Learned estimates of DFT results for known or invented materials (not calculations).

crystal  symmetry  case  method  remark  result
Sc4Ir2Pd  R-3m  -  ML-r²SCAN, quasi-harmonic to first order  -  mean linear thermal expansion coefficient at 300 K from r2SCAN 9.2 ×10⁻⁶ K⁻¹
magnesium tin nitride (MgSnN$_2$)  I$\bar{4}$2d, No. 122  nitrogen-site sulfur (S$_{N}$)  ML-r²SCAN with HSE06 band edges  further charges may be stable  E(+/0) - E$_{VBM}$ 2.16 eV
Cr$_3$NiPd$_{15}$Se$_{16}$  Pna2$_1$, No. 33  (1 1 0) facet  ML-r2SCAN  -  γ$_{surf}$ 0.66 J m-2
melt-quenched amorphous tungsten aluminum oxide (Al/(W+Al) = 0.36)  -  -  ML-r²SCAN+rVV10  a learned potential made the glass  Young modulus 46.1 GPa
LaScO3/BaTiO3 on KNbO3(001)  -  -  an ML model of a dielectric-dependent hybrid + SOC  this method failed a lab check  electron barrier from LaScO$_3$ into BaTiO$_3$ -2.82 eV
Zn$_5$Te$_4$Se  Imm2, No. 44  (0 1 1) facet  ML-r²SCAN+rVV10  -  E$_{vac}$ − E$_{VBM}$ 5.54 eV
K$_3$SbO$_4$  P2/c, No. 13  -  ML-r²SCAN+rVV10  -  compression modulus 59 GPa
Rb$_3$Y$_3$PuSe$_8$  R$\bar{3}$m, No. 166  -  ML-r²SCAN+rVV10  -  m$_h$ 1.23 m₀